| crystal | symmetry | case | theory | remark | result |
|---|---|---|---|---|---|
| Pb4Zr3TiO12 (PZT 75/25) | P1, no. 1 | N-on-O substitution (N_O), at the allowed chemical potentials that minimize its formation energy | ML-r²SCAN with HSE06 band edges | further charges may be stable | formation energy for E_F in the middle of the band gap 2.60 eV |
| Ba2Si5N8 | Pmn21 | interstitial Li | an ML model of the study of a defect (r²SCAN, against HSE06's band edges) | further charges may be stable | defect formation enthalpy at mid-gap E_F under the growth conditions most favourable to the defect 1.00 eV |